Rough figures, taken from calculations and perturbed at random

4H-carborundum, N-vacancy pair (NC–VC) by approximate HSE06 -> E$_{bind}$ (> 0 is attractive) for N$_\text{C}^{+}$ + V$_\text{C}^{-}$ -> (N$_\text{C}$-V$_\text{C}$)$^{0}$ 1.5 eV
molybdenite (moly disulfide) (P6$_{3}$/mmc, hexagonal), Cl-P pair (ClS–PS) by approximate HSE06 -> E$_{bind}$ (> 0 is attractive) for Cl$_\text{S}^{+}$ + P$_\text{S}^{-}$ -> (Cl$_\text{S}$-P$_\text{S}$)$^{0}$ 0.43 eV
monoclinic hafnium(IV) oxide (P2$_{1}$/c, monoclinic), C-Ca pair (CO–CaHf) by approximate HSE06 (remark: the host may rearrange around C_O–Ca_Hf(+4); the host may rearrange around C_O(+6); C_O(+6) may not be converged) -> E$_{bind}$ (> 0 is attractive) for C$_\text{O}^{6+}$ + Ca$_\text{Hf}^{2-}$ -> (C$_\text{O}$-Ca$_\text{Hf}$)$^{4+}$ 3.46 eV
β-trisilicon tetranitride (P6$_{3}$/m, hexagonal), Al-B pair (AlSi–BSi) by approximate HSE06 -> E$_{bind}$ (> 0 is attractive) for Al$_\text{Si}^{-}$ + B$_\text{Si}^{-}$ -> (Al$_\text{Si}$-B$_\text{Si}$)$^{2-}$ -0.36 eV